formula; space group; case; functional; remark; result
non-crystalline germanium-selenium-sulfur (2 at.% Ge, 73 at.% Se and 25 at.% S); -; -; ML-DFT (r2SCAN); a learned potential made the glass; static dielectric constant 6.9
hexagonal ScF3; P63/mmc; (10-13) facet; ML-DFT (r2SCAN); -; ionization potential 10.0 eV
CsDySe2; R-3m; Ti on Dy's site; ML-DD-RSH-CAM; "further charges may be stable; 4f levels left out"; transition level above valence band (+1/0) 1.1 eV
1L-BiOBr/Cu (110); -; -; ML-r²SCAN+rVV10; -; unrelaxed work of separation 0.5 J/m²
Pb (111)/N-terminated tungsten carbide-structured TaN (10−12) stack; -; -; ML-r²SCAN+rVV10; this method failed a lab check; work of separation 0.9 J/m²
orthorhombic NaMgCuSn2O5; Pnma; -; ML-hybrid DFT (HSE06); -; electronic permittivity 4.5
amorphous Ga17As13Ge70; -; -; ML-r²SCAN+D3; a learned potential made the glass; predicted gap without tail states 1.4 eV
monoclinic Er2S3; C2/m; -; ML-r²SCAN, quasi-harmonic to first order; -; mean linear thermal expansion at 300 K by r2SCAN 10 10⁻⁶/K